sodium lead selenide NaPb₄Se₅ (I4/m), (110) slab
functional: ML-r2SCAN+rVV10
specific surface energy: 0.40 J m⁻²

GaVO3 (R-3), (0001) surface
functional: ML-RPBE
RPBE adsorption energy of O: 0.42 eV

HgMg7Te8 (F-43m), Mg migration by the interstitial mechanism, charge: 2, path: the easiest
functional: ML-HSE06 on a learned potential's paths
diffusion barrier: 0.85 eV

intermetallic Ba₂Ga₃Sn (P3m1)
functional: ML-PBEsol
electrical resistivity at 300 K: 99 micro-ohm cm

strontium silver scandium sulfide SrAgScS₃ (P2₁/m)
functional: ML-r²SCAN
bulk modulus B: 58 GPa

amorphous Al56Zr24Nb11Si9 oxide
functional: ML-r²SCAN
remark: a learned potential made the glass
zero-frequency dielectric constant: 12.7

Al (Fm-3m), dilute Mo solute
functional: ML-r²SCAN
solution enthalpy referenced to the pure solute element: -0.88 eV

barium gold selenide Ba₂AuSe (Cmcm)
functional: ML-HSE06
estimated E_gap: 0.00 eV